Values estimated by a neural network for real and hypothetical materials (not simulated directly).

With ML-DFT (r2SCAN), we obtain for CaCu2NiO4 (space group P2/c) a conduction-band density-of-states effective mass of 5.6 m_0.

With ML-r2SCAN+rVV10, we obtain for C10Sr10O5Te (space group P-1) a conduction-band density-of-states effective mass of 2.7 m_0.